Crystal	Space group	Functional	Result
hexagonal LuZn$_{2}$P	P6$_{3}$mc	ML-r2SCAN	states at Fermi level with spin-orbit coupling 0.120 per eV per atom
triclinic Cu$_{2}$AlAu$_{6}$	P$\bar{1}$	ML-r2SCAN+U+rVV10	magnetisation 0.038 T
triclinic Na$_{24}$H$_{4}$IBr$_{7}$N$_{4}$	P1	ML-r2SCAN	estimated least direct gap 1.81 eV
rhombohedral Zn$_{3}$Al$_{2}$Se$_{6}$	R3	ML-r2SCAN	largest harvesting figure 0.15 GPa
monoclinic Zn$_{2}$Sb$_{3}$I	C2/c	ML-r2SCAN+SOC	r2SCAN gap with the coupling 1.07 eV
orthorhombic PtTi$_{6}$N$_{4}$	Cmcm	ML-r2SCAN	plasmonic quality −ε1/ε2 at 633 nm 0.25
monoclinic Sc$_{4}$GePSe$_{2}$	P2/m	ML-r2SCAN	interband ε2 (2 eV) 11.3
orthorhombic Mn$_{2}$CO$_{4}$	Pnma	ML-r2SCAN+U+rVV10	net magnetic moment 0.000 μB/atom
trigonal NiMo$_{2}$F$_{9}$	P321	ML-r2SCAN+U	longitudinal sound speed 3.94 km/s
orthorhombic RaNiS$_{2}$	Cmcm	ML-r2SCAN+rVV10	electron density of states mass 1.37 m_e
rhombohedral BeGaAsSe	R3m	ML-r2SCAN	density 4.81 g/cm³
orthorhombic V$_{3}$W$_{2}$P$_{3}$	Ibam	ML-r2SCAN	mean sound speed 4.00 km/s